Properties predicted by machine learning for known or invented materials.

With ML-r²SCAN+rVV10, we obtain for tetragonal CuInMg₂Te₄ (space group I4̄2m) an electron effective mass me* along the c direction of 0.208 mₑ.
Calculations on tetragonal Cl₄Rb₃Tl (space group I4/mmm) with ML-r²SCAN+rVV10 yield an electron effective mass me* along the c direction of 2.58 mₑ.
With ML-DFT (r2SCAN), we obtain for orthorhombic AlF₅Zn (space group Immm) an electron effective mass me* along the c direction of 0.56 mₑ.
Calculations on trigonal Ba₃H₁₂In₂ (space group P3̄m1) with ML-DFT (r2SCAN) yield an electron effective mass me* along the c direction of 0.82 mₑ.
With ML-r²SCAN+rVV10, we obtain for rhombohedral BiBr₆Cs₂K (space group R3) an electron effective mass me* along the c direction of 1.53 mₑ.
With ML-r²SCAN+rVV10, we obtain for trigonal Fr₂I₃K (space group P3̄m1) an electron effective mass me* along the c direction of 0.35 mₑ.
With ML-r²SCAN+U+rVV10, we obtain for orthorhombic Br₉Cs₃Sc₂ (space group Cmc2₁) an electron effective mass me* along the c direction of 6.4 mₑ.
Calculations on rhombohedral AuInS₂ (space group R3̄m) with ML-DFT (r2SCAN) yield an electron effective mass me* along the c direction of 0.224 mₑ.
With ML-DFT (r2SCAN), we obtain for tetragonal CdO₆Sr₂W (space group I4/m) an electron effective mass me* along the c direction of 2.11 mₑ.
Calculations on tetragonal ErF₄Na (space group I4₁/amd) with ML-DFT (r2SCAN) yield an electron effective mass me* along the c direction of 0.54 mₑ.
With ML-DFT (r2SCAN), we obtain for LaBiGa2O6 (space group Cmc21) an electron effective mass me* along the c direction of 0.60 mₑ.
With ML-DFT (r2SCAN), we obtain for triclinic Ca₂Fe₂Ge₃N₁₀TaY (space group P1) an electron effective mass me* along the c direction of 4.1 mₑ.